Estimates, from a fitted model

For each compound: ML-estimated unit-cell parameter c [angstroms]; ML-estimated total thermal conductivity [W/m·K]
Ba2Co3(SeO)2 (I4/mmm) | 18.57 1.79
Hf6Pd4.09Al2.91 (R-3m) | 7.94 13.3
tetragonal GdNiLiF₆ (P4₂/mnm) | 8.28 2.76
tetragonal Y₂MnSi₂Rh₅ (P4/mbm) | 4.569 10.7
tetragonal Nb₂Te (P4/nmm) | 8.07 7.8
tetragonal CdCu₂N₂ (I4/mmm) | 11.05 10.4
hexagonal GeMn₀.₈₃FeCo₀.₁₇ (P6₃/mmc) | 5.64 6.0
tetragonal Mn₁.₇₅In₀.₂₅Ni₂ (P4/mmm) | 8.68 39.6
Lu12Fe3.27Mg1.73 (I4/mmm) | 8.55 1.24
hexagonal Na₂Ni₁.₆₅Co₀.₃₅TeO₆ (P6₃/mcm) | 12.43 2.74
tetragonal Rb₀.₆₆Y₁.₆₆Ti₇.₃₄O₁₆ (I4/m) | 8.46 1.84
rhombohedral KMgN₃O₆ (R3) | 9.75 2.02
rhombohedral Zr₇CdRb₃Cl₂₀ (R3̄c) | 21.28 0.93
rhombohedral Cu₂InTaO₆ (R3) | 13.99 2.99
hexagonal Nb₂SB₀.₉₆C₀.₀₄ (P6₃/mmc) | 12.82 30.4
tetragonal Cr₀.₁Li₀.₉OH (P4/nmm) | 5.95 3.67